Estimates for ideal, clean interfaces

Task: estimate the surrogate r2SCAN+rVV10 result for orthorhombic FeAl₆(100) covered by tetragonal Hf₃Si₂(110).
Answer: work of separation 3.49 J/m²

Task: estimate the surrogate r2SCAN+rVV10 result for rhombohedral PtTe(0001) covered by hexagonal WB₂(0001).
Answer: work of separation 2.24 J/m²

Task: estimate the surrogate r2SCAN+rVV10 result for cubic Cs₂TeBr₆(100) covered by orthorhombic SrRuO₃(010) (remark: this method failed a lab check: work of separation).
Answer: work of separation 0.36 J/m²

Q: What does surrogate r2SCAN+rVV10 give for cubic K₂S(110) covered by hexagonal TaB₂(10-11) (remark: this method failed a lab check: work of separation)?
A: The work of separation is 0.76 J/m².

Task: estimate the surrogate r2SCAN+rVV10 result for Fm-3m Co2FeAl(100) on Pnma ThSe2(100) (remark: this method failed a lab check: work of separation).
Answer: work of separation 2.19 J/m²

Task: estimate the surrogate r2SCAN+rVV10 result for hexagonal LiO(10-12) covered by tetragonal Mo₅Si₃(100) (remark: this method failed a lab check: work of separation).
Answer: work of separation 5.2 J/m²

Q: What does surrogate r2SCAN+rVV10 give for hexagonal BN(0001) covered by orthorhombic CsO(011)?
A: The work of separation is 0.21 J/m².

Task: estimate the surrogate r2SCAN+rVV10 result for tetragonal CaWO₄(001) covered by cubic Nb(100) (remark: this method failed a lab check: work of separation).
Answer: work of separation 1.93 J/m²

Task: estimate the surrogate r2SCAN+rVV10 result for cubic PtIn₂(111) covered by tetragonal MnIr(110).
Answer: work of separation 2.74 J/m²

Task: estimate the surrogate r2SCAN+rVV10 result for cubic Rb₂O(110) covered by tetragonal Hf₃Si₂(100) (remark: this method failed a lab check: work of separation).
Answer: work of separation 2.08 J/m²

Task: estimate the surrogate r2SCAN+rVV10 result for a K(110) coating on Ti-terminated Ti₂SC(0001) (remark: this method has passed no lab check, and failed one on pairs that react).
Answer: work of separation 0.84 J/m²

Task: estimate the surrogate r2SCAN+rVV10 result for tetragonal Sn(100) covered by orthorhombic WTe₂(001).
Answer: work of separation 0.4 J/m²

Q: What does surrogate r2SCAN+rVV10 give for orthorhombic RuP₂(010) covered by hexagonal AlB₂(0001) (remark: this method failed a lab check: work of separation)?
A: The work of separation is 2.63 J/m².

Q: What does surrogate r2SCAN+rVV10 give for monoclinic ZrS₃(001) covered by orthorhombic Zr₂Se(110) (remark: this method failed a lab check: work of separation)?
A: The work of separation is 2.72 J/m².

Q: What does surrogate r2SCAN+rVV10 give for cubic PrCd(111) covered by TiSi₂(001) (Fddd)?
A: The work of separation is 2.22 J/m².

Task: estimate the surrogate r2SCAN+rVV10 result for cubic Ca₄Al₆O₁₃(100) covered by tetragonal SrTiN₂(001).
Answer: work of separation 1.39 J/m²

Task: estimate the surrogate r2SCAN+rVV10 result for orthorhombic CrB(010) covered by cubic Ag(110).
Answer: work of separation 2.82 J/m²

Task: estimate the surrogate r2SCAN+rVV10 result for orthorhombic Nb₅B₆(010) covered by cubic HfRu(100).
Answer: work of separation 6.81 J/m²

Q: What does surrogate r2SCAN+rVV10 give for orthorhombic SrTa₂O₆(100) covered by hexagonal Mg(0001) (remark: this method failed a lab check: work of separation)?
A: The work of separation is 0.78 J/m².

Q: What does surrogate r2SCAN+rVV10 give for cubic HoHg(111) covered by TaN(11-20) (P-6m2)?
A: The work of separation is 3.09 J/m².

Task: estimate the surrogate r2SCAN+rVV10 result for orthorhombic Sr₃Sn₂O₇(100) covered by orthorhombic SrRuO₃(010) (remark: this method failed a lab check: work of separation).
Answer: work of separation 3.15 J/m²

Task: estimate the surrogate r2SCAN+rVV10 result for trigonal MgBe₂N₂(10-11) covered by hexagonal WC(10-10) (remark: this method failed a lab check: work of separation).
Answer: work of separation 1.05 J/m²

Q: What does surrogate r2SCAN+rVV10 give for P4mm PbTiO3(100) on P-3m1 La2O2Se(0001)?
A: The work of separation is 1.72 J/m².

Task: estimate the surrogate r2SCAN+rVV10 result for hexagonal NaO(10-10) covered by cubic K₂Se(110).
Answer: work of separation 0.76 J/m²

Task: estimate the surrogate r2SCAN+rVV10 result for hexagonal WSe₂(0001) covered by monoclinic BiVO₄(010).
Answer: work of separation 0.32 J/m²

Task: estimate the surrogate r2SCAN+rVV10 result for rhombohedral Ni₃Se₂(10-11) covered by hexagonal Ti(10-11).
Answer: work of separation 3.48 J/m²

Task: estimate the surrogate r2SCAN+rVV10 result for I4/m Zr5Te4(110) on P4/nmm NdSF(001) (remark: this method failed a lab check: work of separation).
Answer: work of separation 0.87 J/m²

Task: estimate the surrogate r2SCAN+rVV10 result for P-4m2 AlInAs2(100) [zincblende (110)] on Pm-3m CsPbCl3(100).
Answer: work of separation 0.6 J/m²

Task: estimate the surrogate r2SCAN+rVV10 result for cubic Ar(100) covered by orthorhombic Rh₂O₃(100).
Answer: work of separation 0.3 J/m²

Task: estimate the surrogate r2SCAN+rVV10 result for cubic ScN(100) covered by cubic Mo₃Ga(100) (remark: this method failed a lab check: work of separation).
Answer: work of separation 2.11 J/m²

Q: What does surrogate r2SCAN+rVV10 give for trigonal SnS₂(0001) covered by tetragonal CdZnTe₂(001) [zincblende (100)]?
A: The work of separation is 0.23 J/m².

Q: What does surrogate r2SCAN+rVV10 give for cubic MgAg(100) covered by orthorhombic AuSn₄(010)?
A: The work of separation is 1.46 J/m².